Surrogate-model predictions

1. orthorhombic SrSnO$_{3}$ (010) on a cubic GaAs (100) substrate: estimated r²SCAN+rVV10 interfacial work of separation 1.53 J m⁻²
2. R-3 MgTiO3(01-12) on Pnma Ca2SiO4(010): estimated r²SCAN+rVV10 interfacial work of separation 1.35 J m⁻²
3. tetragonal HfO$_{2}$ (100) on a monoclinic ZnWO$_{4}$ (010) substrate: estimated r²SCAN+rVV10 interfacial work of separation 1.17 J m⁻²
4. γ′-Cu$_{3}$Al (100) on a hexagonal K$_{3}$Sb (0001) substrate: estimated r²SCAN+rVV10 (remark: this method failed a lab check: work of separation) interfacial work of separation 0.68 J m⁻²